Surrogate-model predictions

Crystal & Method & Remark & Result \\
\hline
Fm-3m Xe(111) on F-43m GaP(111)B & estimated r2SCAN+rVV10 & - & work of interfacial separation 0.2 J/m^2 \\
P6̄m2 TaN(101̄0)/Cmm2 V₂MoO₈(010) interface & estimated r2SCAN+rVV10 & this method failed a lab check: work of separation & work of interfacial separation 1.7 J/m^2 \\
Au(111) on a Ca-ended CaZrO₃(010) substrate & estimated r2SCAN+rVV10 & this method failed a lab check: a work of adhesion's change between two substrates & work of separation (WoS) 1 J/m^2 \\
Fm3̄m Al(111)/P2₁/m HfTe₃(001) interface & estimated r2SCAN+rVV10 & - & work of interfacial separation 0.8 J/m^2 \\
P-6m2 TaN(10-10) on Fm-3m RbCl(100) & estimated r2SCAN+rVV10 & this method failed a lab check: work of separation & work of interfacial separation 0.3 J/m^2 \\
Cmcm ZrSi(010)/Pm3̄m YbHg(110) interface & estimated r2SCAN+rVV10 & - & work of interfacial separation 2.1 J/m^2 \\
Li(110) on a graphite-type C(0001) substrate & estimated r2SCAN+rVV10 & this method failed its lab check & work of separation (WoS) 0.7 J/m^2 \\
P6₃/mcm Sc₅Ge₃(101̄0)/Pm3̄m BaMoO₃(110) interface & estimated r2SCAN+rVV10 & - & work of interfacial separation 2.9 J/m^2 \\
R3̄m KHoS₂(101̄1)/R3̄c Al₂O₃(112̄3) interface & estimated r2SCAN+rVV10 & - & work of interfacial separation 1 J/m^2 \\
Pnma GdGaO₃(001)/Cmc2₁ Sr₂Nb₂O₇(010) interface & estimated r2SCAN+rVV10 & - & work of interfacial separation 1.6 J/m^2 \\
Cmcm TaB(010)/P6₃/mmc Tm(0001) interface & estimated r2SCAN+rVV10 & - & work of interfacial separation 4.2 J/m^2 \\
Li(110) on ThO2(110) (fluorite structure) & estimated r2SCAN+rVV10 & this method failed a lab check: a work of adhesion's change between two substrates & work of separation (WoS) 1.1 J/m^2 \\
Fm3̄m GdSb(100)/I4/mmm BaO₂(110) interface & estimated r2SCAN+rVV10 & this method failed a lab check: work of separation & work of interfacial separation 1.5 J/m^2 \\
P6/mmm NdGa₂(101̄1)/I4/mmm TiAl₃(112) interface & estimated r2SCAN+rVV10 & - & work of interfacial separation 2.3 J/m^2 \\
Pnma CoB(001)/Fm3̄m Pt(100) interface & estimated r2SCAN+rVV10 & - & work of interfacial separation 4.5 J/m^2 \\
Fm3̄m NaI(100)/P3̄m1 HfS₂(0001) interface & estimated r2SCAN+rVV10 & - & work of interfacial separation 0.2 J/m^2 \\
Pm3̄m BaMoO₃(110)/Ima2 Sr₂In₂O₅(100) interface & estimated r2SCAN+rVV10 & this method failed a lab check: work of separation & work of interfacial separation 2.8 J/m^2 \\
I4/mmm TaNi₂(001)/I4/mmm Pa(110) interface & estimated r2SCAN+rVV10 & - & work of interfacial separation 4.3 J/m^2 \\
Im3̄m Mo(100)/Pm3̄m LaMg(110) interface & estimated r2SCAN+rVV10 & - & work of interfacial separation 3 J/m^2 \\
P4/mmm BaNb₇O₉(001)/F4̄3m TiNiSn(100) interface & estimated r2SCAN+rVV10 & this method failed a lab check: work of separation & work of interfacial separation 1.5 J/m^2 \\
F4̄3m AlAs(100)/P4/nmm PrOBr(001) interface & estimated r2SCAN+rVV10 & - & work of interfacial separation 0.6 J/m^2 \\
P4/mmm MnPt(110) on Fm-3m HgF2(110) & estimated r2SCAN+rVV10 & this method failed a lab check: work of separation & work of interfacial separation 2.5 J/m^2 \\
Fm3̄m Rh(100)/Pm3̄n V₃Ge(100) interface & estimated r2SCAN+rVV10 & - & work of interfacial separation 5.6 J/m^2 \\
P-6m2 NbN(10-10) on R-3m PdCoO2(01-12) & estimated r2SCAN+rVV10 & - & work of interfacial separation 2.6 J/m^2 \\